- La2AlO (P4/nmm): ML-r²SCAN resistivity at 300 K 71 μΩ cm
- BaZn3InNiO8 (P2/c, No. 13), (100) face, from the bulk band edges: ML-HSE06 ionization potential 5.87 eV
- Cd2BeTe3 (Cc, No. 9): ML-G0W0 with spin-orbit coupling estimated band gap 2.31 eV
- GaN channel with an amorphous NdScO3 dielectric: ML-r2SCAN with hybrid band edges (remark: a learned potential made the glass; this method failed a lab check; 4f levels left out) electron barrier 1.57 eV
- C16H10Ag2F4P6O2 (P-1, No. 2): ML-HSE06 estimated band gap 3.34 eV
- Ir(001)/Sn-ended CaSnO3(010) interface: ML-r2SCAN+rVV10 with HSE06 band edges electron barrier 1.78 eV
- Ti3C2Cl2 contact to monolayer WSSe (Se side down): ML-r2SCAN+rVV10 with HSE06 band edges (remark: this method failed a lab check) electron barrier 1.35 eV
- film of Li2Se(110) (Fm-3m) on BaTiO3(110) (P4mm): ML-r2SCAN+rVV10 (remark: this method failed a lab check) work of separation 1.24 J/m²
- F-43m YPtSb(100) on Fm-3m SrO(100): ML-r2SCAN+rVV10 with HSE06 band edges valence offset (film less substrate) 3.25 eV
- CaMgAg2Pd8 (Cmmm): ML-r²SCAN bulk modulus 128 GPa
- glassy Bi0.36Al0.25Ti0.2Mg0.19Ox: ML-r²SCAN (remark: a learned potential made the glass) static dielectric constant 19.1
- Mg5V8InMo (Imma, No. 74): ML-r²SCAN bulk modulus 84 GPa
- BaSr2Mn9S12 (R-3m): ML-r²SCAN mean linear thermal expansion at 300 K 13.5 ppm/K
- F in Ir at 600 K: ML-r²SCAN free energy of segregation to grain boundaries -1.54 eV
- amorphous Al75Ni25 oxynitride with 67% N: ML-r2SCAN+rVV10 (remark: a learned potential made the glass) formation energy -1.67 eV/atom
- Na2Mn3S4 (Ibam, No. 72), temperature: 300 K: ML-r2SCAN+rVV10 isotopically pure lattice thermal conductivity 1.54 W/(m K)
- InFe4WO8 (I4/mmm, No. 139): ML-r2SCAN+U energy of formation -1.65 eV per atom
- Hf2Hg3In2Sn (Pmmm, No. 47), (120) face: ML-r²SCAN surface energy 0.77 J/m²
- DyHf4N6 (Cmcm, No. 63), Dy–Hf exchange defect, charge: 0: ML-r²SCAN energy to exchange two nearby atoms 0.41 eV
- Hf2V4Ga3C3 (C2, No. 5): ML-r²SCAN estimated band gap 0.00 eV
- SrB2S4 (P21/c, No. 14), P_S, at the chemical potential limit most favorable to the defect: ML-r2SCAN with HSE06 band edges (remark: further charges may be stable) formation energy with Fermi level in mid gap 1.20 eV
- NaHg2RhF8 (Cmmm, No. 65): ML-r²SCAN mean electron mass 0.65 electron masses
- Pr2Sm2BiOsO4 (I-4, No. 82): ML-r²SCAN (remark: 4f levels left out) estimated band gap 0.07 eV
- amorphous Mo36Nb27N27Si10 oxide: ML-r2SCAN with HSE06's shift (remark: a learned potential made the glass; this method failed a lab check) estimated Tauc gap 3.88 eV
- Sr3Ru2O9 (P-1, No. 2): ML-r2SCAN and HSE06 static permittivity 15.2
- Mg3ZnO4 (Pm-3m, No. 221), vanadium at the magnesium position: ML-HSE06 (remark: further charges may be stable) transition level above valence band (+1/0) 3.06 eV
- Ra3Gd2MoPbO11 (P21/c), Gd and Pb on each other's sites, charge: 0: ML-r²SCAN energy to exchange two nearby atoms 0.79 eV
- Ba2LaGaSnSe4S2 (P21/m, No. 11): ML-r2SCAN+rVV10 mean electron mass 0.57 electron masses
- Sc2Ni3Pd2F18 (R-3, No. 148), V_F (q = 0), F-rich regime: ML-r2SCAN+U defect formation energy 3.01 eV
- Cd7La16BeHf8O48 (P1): ML-HSE06 estimated band gap 5.02 eV
- Zn3In4Cr2O12 (C2/m): ML-HSE06 estimated band gap 3.04 eV
- Ta4CuB (P4/mcc, No. 124), (001) face: ML-r²SCAN work function 4.75 eV